Formula  Symmetry  Theory  Result
C₁₈H₃₆N₈O₈S₂  P1̄  ML-r2SCAN+rVV10  estimated least direct gap 3.5 eV
PbAl₂O₄ (lead aluminate)  I4₁/amd  ML-r2SCAN and HSE06  strongest infrared line's intensity 1358 km/mol
K₃H₃I₂Cl₄  I4/mcm  ML-r2SCAN+rVV10  hole mass (along c) 4 m_e
NaMg₂ScBe₂Te₆  C2  ML-r2SCAN+rVV10  estimated band gap with spin-orbit coupling 1.4 eV